Approximate values: calculated results with some random noise added.

Density functional theory with approximate PBE0 puts the acceptor level (0/−) above E$_v$ for C on Al's site next to Ti on Al's site in α-Al2O3 (R-3c) (remark: C_Al–Ti_Al(0) has rearranged away from the named sites; C_Al–Ti_Al(-1) has rearranged away from the named sites) at about 5.66 eV.
Note on F on O's site next to Zr on Sc's site in cubic Sc2O3 (Ia-3): acceptor level (0/−) above E$_v$ with approximate DFT (r2SCAN) is 4.90 eV.
At the approximate DFT (r2SCAN) level, the donor level (+/0) above E$_v$ for Au on Si's site next to interstitial Na in diamond cubic Si (Fd-3m) is 0.05 eV.
For the acceptor level (0/−) above E$_v$ for the Zr-Zr pair (Zr$_\text{Y}$–Zr$_\text{Y}$) in cubic Y$_2$O$_3$ (No. 206), the approximate DFT (r2SCAN) value is about 5.18 eV.
If you need the acceptor level (0/−) above E$_v$ for Al on Si's site next to F on O's site in ZrSiO4 (I41/amd), approximate PBE0 gives 6.91 eV.
The table lists the approximate hybrid DFT (HSE06) double acceptor level (−/2−) above E$_v$ for the vacancy-Li pair (V$_\text{Mg}$–Li$_\text{Mg}$) in rock-salt MgO as 1.4 eV.
Q: What is the approximate hybrid DFT (HSE06) double donor level (2+/+) above E$_v$ for a nitrogen–gallium divacancy (V$_\text{N}$–V$_\text{Ga}$) in hexagonal GaN (remark: a lower state of v_Ga–v_N(+2) may be missing)? A: about 0.7 eV.
For the Ga-Ga pair (Ga$_\text{In}$–Ga$_\text{In}$) in bixbyite In$_2$O$_3$, the donor level (+/0) above E$_v$ at the approximate PBE0 level of theory is 0.97 eV.
